Surrogate-model predictions for possibly hypothetical materials (not first-principles results)

When hexagonal Al$_5$Si (No. 189) is calculated with ML-DFT-r2SCAN, the v$_t$ is 2.77 km/s.
We ran ML-r2SCAN+rVV10 shifted to the HSE06 gap on trigonal Ba$_9$S$_2$Se$_6$Te (No. 164) and found that its Abbe number V$_d$ is 10.4.
We ran ML-DFT-r2SCAN on tetragonal Sm$_2$Zn (No. 140) and found that its single-crystal elastic constant C33 is 70 GPa.
When hexagonal AgHfNi (No. 190) is calculated with ML-DFT-r2SCAN, the λ × ρ$_0$ is 17.6 ×10⁻¹⁶ Ω m².
We ran ML-r2SCAN+rVV10 shifted to the HSE06 gap on C8H10N2O7Co (P-1) and found that its refractive index at 589 nm is 1.78.
We ran ML-r2SCAN shifted to the HSE06 gap+SOC on orthorhombic Ca$_3$P$_2$PtSr (No. 71) and found that its theoretical maximum power conversion efficiency of a 0.5 μm thick solar cell from direct absorption is 19.5 %.
We ran ML-DFT-r2SCAN on orthorhombic Ga$_4$IrSi$_2$Y (No. 25) and found that its visible light transmittance of a 10 nm film is 17.6 %.
We ran ML-DFT-r2SCAN on trigonal Ge$_2$Pd$_6$Rh$_9$Zn (No. 164) and found that its g(E$_F$) is 1.15 per eV per atom.